Surrogate-model predictions for possibly hypothetical materials

LuTa7O19 (P-6c2) by ML-r2SCAN shifted to the HSE06 gap → n⊥c (λ = 589 nm) 2.20
rhombohedral Sr6P3N (R-3) by ML-r2SCAN+rVV10 shifted to the HSE06 gap → n⊥c (λ = 589 nm) 2.91
rhombohedral TlRuO3 (R-3) by ML-r2SCAN shifted to the HSE06 gap → n⊥c (λ = 589 nm) 3.03
VOCl (R-3m) by ML-r2SCAN+U shifted to the HSE06 gap → n⊥c (λ = 589 nm) 2.15
hexagonal Ba3Bi4O9 (P-6m2) by ML-r2SCAN shifted to the HSE06 gap → n⊥c (λ = 589 nm) 2.33
tetragonal Ag2IBr (I-42d) by ML-r2SCAN shifted to the HSE06 gap + spin-orbit coupling → n⊥c (λ = 589 nm) 2.22
tetragonal Na2VPN4 (I-4) by ML-r2SCAN shifted to the HSE06 gap → n⊥c (λ = 589 nm) 2.52
trigonal Na2Li4Ce3As6 (P-3m1) by ML-r2SCAN shifted to the HSE06 gap → n⊥c (λ = 589 nm) 4.14
Cs2TaSeBr5 (I4mm) by ML-r2SCAN+rVV10 shifted to the HSE06 gap → n⊥c (λ = 589 nm) 2.16
trigonal AcHgClO6 (P312) by ML-r2SCAN shifted to the HSE06 gap → n⊥c (λ = 589 nm) 1.96
hexagonal CsPbIO6 (P6322) by ML-r2SCAN shifted to the HSE06 gap → n⊥c (λ = 589 nm) 1.89
tetragonal TlAgNiF6 (P42nm) by ML-r2SCAN shifted to the HSE06 gap → n⊥c (λ = 589 nm) 1.87
rhombohedral Bi2MgMoO6 (R3) by ML-r2SCAN shifted to the HSE06 gap → n⊥c (λ = 589 nm) 2.59
tetragonal Rb2ZrCl4Br2 (I4/mmm) by ML-r2SCAN+rVV10 shifted to the HSE06 gap → n⊥c (λ = 589 nm) 1.86
tetragonal TlGeMnSnSe4 (I-4) by ML-r2SCAN+rVV10 shifted to the HSE06 gap → n⊥c (λ = 589 nm) 3.64
LiTiV2F15 (R3c) by ML-r2SCAN+U shifted to the HSE06 gap → n⊥c (λ = 589 nm) 1.70